Rough figures, taken from calculations and perturbed at random

With approximate r2SCAN, we obtain for Ga(Mo) diffusing via V(Mo) in Mo (bcc) a migration barrier (in all three dimensions) of 1.5 eV.
Calculations on the Al interstitial with charge +3 in ZnS (F-43m) (zinc-blende) with approximate r2SCAN (remark: In r2SCAN a form with the displaced host atom further from the guest, or the host further rearranged, lies up to 0.3 eV below the lowest compact form) yield a hopping barrier for long-range diffusion (in all three dimensions) of 1.74 eV.